Cu3 Mg1 Se4 Y1 (No. 215) was studied in ML-r2SCAN (remark: without LO-TO splitting), where its highest-frequency Γ mode without LO–TO splitting equals 298 1/cm.

Ga2 In1 Sr1 (No. 62) was studied in ML-r2SCAN, where its bulk modulus K equals 47.2 GPa.

Within ML-r2SCAN+rVV10, the (001) face of Bi1 Ru1 V1 (No. 129) is found to have an electron work function of 3.95 eV.

The (100) face of B2 Ir2 Pd5 V1 (No. 127) was studied in ML-r2SCAN, where its E_surf equals 1.94 J m⁻².

Co1 In2 Ni2 Pd1 Ti6 (No. 107) was studied in ML-r2SCAN, quasi-harmonic to first order, where its mean linear thermal expansion coefficient at room temperature from r2SCAN equals 10.5 ppm/°C.

Within ML-r2SCAN+U, neutral V_O in Cu1 In1 Mn2 O4 (No. 164) (O-rich regime) is found to have an E_f of 3.98 eV.

Within ML-G0W0 with spin-orbit coupling, Li5Ga11Sb6GeSe9S3 (P1) is found to have a predicted bandgap energy of 1.79 eV.

Within ML-r2SCAN, the (010) face of Mg1 Mn1 O6 Y2 (No. 12) (from the bulk band edges) is found to have an IP of 6.17 eV.

The hydrogen–bromine anti-site defect pair in C₈H₆BrN (No. 2) (charge: 0) was studied in ML-r2SCAN, where its formation energy of a close antisite pair equals 1.65 eV.

Within ML-r2SCAN+D3, amorphous Ge36Ga15Sb5Te44 (remark: a learned potential made the glass) is found to have a predicted Eg (without band tails) of 1.09 eV.

Within ML-r2SCAN, Ni1 Zn2 Zr1 (No. 63) is found to have a bulk modulus K of 132 GPa.

Within ML-r2SCAN+rVV10, ordered FrRbAg₂Te₁.₇₅S₀.₂₅ (No. 39) is found to have an effective mass of electrons of 0.273 m0.

Within an ML model of a learned potential, amorphous Ge49Si21Se23Te7 is found to have a ρ of 4.41 g/cm3.

Within ML-r2SCAN, the (11-1) face of Co2 Ir1 Rh1 (No. 10) is found to have an electron work function of 5.01 eV.

Se_Sb in La3 Sb1 Se6 (No. 36) was studied in ML-r2SCAN+rVV10 with HSE06 band edges (remark: further charges may be stable), where its trap level Et − Ev (-1/0) equals 0.61 eV.

Within ML-DD-RSH-CAM, V_Ag in Ag1 Ga1 Mn3 S5 (No. 15) (remark: further charges may be stable) is found to have a trap level Et − Ev (-1/0) of 0.44 eV.

Within ML-r2SCAN+rVV10, Pd(001) on ReB2(10−10) (rhenium diboride structure) (remark: this method failed a lab check) is found to have a reversible work per unit area to separate the interface into two free surfaces of 4.79 J m⁻².

Within ML-r2SCAN+rVV10, without spin-orbit coupling, averaged at 300 K, over all directions, Gd4 Hg4 Rb3 Te12 Tl1 (No. 1) is found to have a direction-averaged hole mass of 0.69 m0.

bilayer CdCu4N2H4Cl2 was studied in ML-r2SCAN+rVV10 (remark: this method failed a lab check), where its energy per unit area required to separate the layers equals 0.408 J m⁻².

Within ML-r2SCAN, the (130) face of La1 N4 Nb2 O2 Sc1 (No. 26) is found to have an E_surf of 1.35 J m⁻².

Fe₄₄B₁₉P₃₇ glass was studied in ML-r2SCAN (remark: a learned potential made the glass), where its ρ equals 5.65 g/cm3.

Within ML-r2SCAN+rVV10 with HSE06 band edges, the Sb(0001)/SrF₂(110) interface is found to have a Schottky barrier Φn of 5.05 eV.

Br3 Mg2 O10 P5 (No. 14) was studied in ML-r2SCAN, where its mean κ_lat at room temperature with no phonon–isotope scattering (r2SCAN phonon BTE) equals 1.91 W/(m·K).

Within ML-r2SCAN, the (100) face of Nb1 Pd1 Ta1 (No. 107) is found to have an E_surf of 2.57 J m⁻².

the crystalline ZrN–Al₂O₃ interface was studied in ML-r2SCAN (remark: a learned potential made the glass; this method failed a lab check), where its effective gate work function φm,eff equals 3.02 eV.

The (010) face of O1 Ra2 Sn1 (No. 63) was studied in ML-r2SCAN, where its electron work function equals 1.85 eV.

As1 Nb1 Se4 Tl3 (No. 42) was studied in ML-r2SCAN+rVV10, where its predicted bandgap energy equals 0.00 eV.

Within ML-r2SCAN, the largely disordered PtZr–HfO₂ interface, interfacial oxygen 7 nm⁻² (remark: a learned potential made the glass) is found to have a work of separation with slabs frozen at the interface geometry of 3.89 J m⁻².

C-doped Ni at 700 K was studied in ML-r2SCAN, where its grain-boundary segregation free energy ΔG_seg equals -0.80 eV.

Within ML-r2SCAN, NdGe3SbO10 (P2/m) is found to have an electronic part of the relative permittivity at the r²SCAN level of 3.71.

Ba12Cu2As3AuS9 (Cmme) was studied in ML-HSE06 with spin–orbit coupling, where its effective mass of a hole (m*h) equals 0.95 m0.

single-layer GaTe/TaC(100) was studied in ML-r2SCAN+rVV10, where its unrelaxed interfacial cleavage energy equals 0.56 J m⁻².